Machine-learning estimates, not calculations

At the estimated HSE06 level, a single As atom replacing Ga in the first coordination shell of the N vacancy in wurtzite GaN (remark: shallow levels aren't counted) shows a transition level for +1/0 relative to the VBM of 2.76 eV.
According to ML-estimated HSE06, La replacing a Si atom paired with Ta in place of one Hf atom in zircon-type HfSiO4 has a binding energy (positive if they attract) (La_Si(-1) + Ta_Hf(-1) → La_Si–Ta_Hf(-2)) of 0.17 eV.
According to surrogate HSE06, a manganese interstitial beside a tellurium atom occupying an oxygen site in wurtzite ZnO [P63mc] has a defect-pair binding energy for Te_O(0) + Mn_i(0) → Te_O–Mn_i(0) of 0.2 eV.
At the surrogate HSE06 level, the Sc-on-Hf substitution with Zn at a site normally held by Zr as its nearest neighbour in HfZrO4 [Pc] (an ordered alloy) shows an energy released by the reaction Sc_Hf(0) + Zn_Zr(0) → Sc_Hf–Zn_Zr(0) of 0.8 eV.
According to ML-estimated HSE06, Sn on Si's site next to interstitial Mn in diamond cubic Si [Fd-3m] has a complex binding energy for total charge +1 of 0.17 eV.
According to ML-r2SCAN, Ru migration by the interstitial mechanism in Si2N2O [Cmc21] (orthorhombic, charge +1) has a diffusion barrier of 0.79 eV.
According to estimated HSE06, Ca at a Hf site paired with substitutional F on the O sublattice in HfO2 [Pca21] (remark: shallow levels aren't counted) has a distance of the -1/-3 level below the conduction band of 0.3 eV.
According to ML-estimated HSE06, Ca on Al's site next to Si on Al's site in zinc-blende AlAs [F-43m] has a binding energy (positive if they attract) (between neutral defects) of 2.31 eV.
At the ML-estimated HSE06 level, Ge replacing a Mo atom next to a Si atom occupying a Mo site in bulk 2H-MoS2 shows a neutral complex dissociation energy of 0.18 eV.
According to surrogate HSE06, Ag occupying one Zr site adjacent to Ca at a site normally held by Zr in monoclinic ZrO2 (remark: shallow levels aren't counted) has a transition level above valence band (0/-1) of 0.86 eV.
At the estimated HSE06 level, carbon on the nitrogen site paired with a C_Si substitution in beta-Si3N4 (remark: shallow levels aren't counted) shows a transition level above valence band (0/-1) of 2.16 eV.
At the surrogate HSE06 level, S hopping via vacancies in GaAs [F-43m] (zinc-blende, on As's site, paired with a vacancy of As, charge 0) shows a migration energy of 2.57 eV.
At the estimated HSE06 level, Mn(Al) diffusing via V(Al), q = -4 in Al2O3 [R-3c] (corundum) shows a hopping barrier for long-range diffusion of 2.42 eV.
According to estimated HSE06, the O_N-Zr_B complex in h-BN has a binding energy at E_F = mid-gap of 0.63 eV.
At the ML-predicted HSE06 level, the first-neighbour pair formed by Mg on the Ge sublattice and Be on the Ge sublattice in alpha-quartz GeO2 [P3121] (remark: shallow levels aren't counted) shows a thermodynamic charge transition level (-3/-4) from the valence band of 4.69 eV.
According to ML-predicted HSE06, a complex of a single W atom replacing Ti and Ag substituting for Ti at nearest-neighbour separation in tetragonal SrTiO3 has a binding energy of the neutral pair of 4.52 eV.
According to ML-r2SCAN, mobile interstitial N with charge +1 in zinc-blende GaSb has an activation energy for migration of 0.75 eV.
At the estimated HSE06 level, a complex of a Ga atom occupying a P site and substitutional N on the P sublattice in ZB InP shows a neutral-state association energy of 0.38 eV.
At the ML-predicted HSE06 level, the Mn_Ga-Sn_In pair in CuAu-type InGaAs2 (an ordered alloy) shows a binding energy (Fermi level at the conduction band's bottom) of 0.29 eV.
At the ML-estimated HSE06 level, a complex of the Mn-on-Sn substitution and Y at a site normally held by Sn at nearest-neighbour separation in rutile SnO2 shows an association energy for Mn_Sn(+1) + Y_Sn(-1) → Mn_Sn–Y_Sn(0) of 0.87 eV.
At the ML-predicted HSE06 level, N substituting for O paired with a Be_i interstitial in alpha-quartz SiO2 shows a binding energy (attraction positive) for N_O(0) + Be_i(+2) → N_O–Be_i(+2) of 0.63 eV.
At the surrogate HSE06 level, substitutional As on the Ge site paired with Cl at an interstitial site at nearest-neighbour distance in germanium (remark: shallow levels aren't counted) shows a +2/+1 transition level relative to the CBM (downward) of 0.47 eV.
According to surrogate HSE06, the O interstitial and the Sn-on-La substitution side by side in hexagonal La2O3 has a stabilization energy of the pair in Sn_La(+1) + O_i(+2) → Sn_La–O_i(+3) of -0.05 eV.
According to ML-HSE06, the 1NN complex of interstitial N with a single S atom replacing O in wurtzite BeO [P63mc] (remark: shallow levels aren't counted) has a E(+3/+2) − E_VBM of 0.69 eV.